GeHfZrNi2 (I-4m2); ML-DFT-r2SCAN; elastic constant (C33) 232 GPa
Cd2Nb2O7 (C2/m); ML-DFT-r2SCAN; elastic constant (C33) 147 GPa
MgPdAuCo (I-4m2); ML-DFT-r2SCAN; elastic constant (C33) 159 GPa
K7RbBa4S8 (C2); ML-DFT-r2SCAN; elastic constant (C33) 49 GPa
CaSc14Ga7Co14 (P6_3); ML-DFT-r2SCAN; elastic constant (C33) 155 GPa
CaMgPd2P2 (Pmc2_1); ML-DFT-r2SCAN; elastic constant (C33) 147 GPa
Ba2Sr5La5 (C2/m); ML-DFT-r2SCAN; elastic constant (C33) 29 GPa
Al3Cu3AsPO14 (Pc); ML-r2SCAN+U; elastic constant (C33) 264 GPa
La5Mg9Bi10Cl3 (P3m1); ML-DFT-r2SCAN; elastic constant (C33) 71 GPa
Rb3B6O10Br (R3m); ML-DFT-r2SCAN; elastic constant (C33) 59 GPa
NiZnRuO4 (Imma); ML-DFT-r2SCAN; elastic constant (C33) 246 GPa
SrPdSi2 (Cmcm); ML-DFT-r2SCAN; elastic constant (C33) 149 GPa
ZrPt4Zn2Ge (P4/mmm); ML-DFT-r2SCAN; elastic constant (C33) 244 GPa
Ga3Ir2PdIn3 (P-62m); ML-DFT-r2SCAN; elastic constant (C33) 174 GPa
La9Cd2Ga (P4/mmm); ML-DFT-r2SCAN; elastic constant (C33) 52 GPa
NiSi4B28As30 (Cm); ML-r2SCAN+rVV10; elastic constant (C33) 266 GPa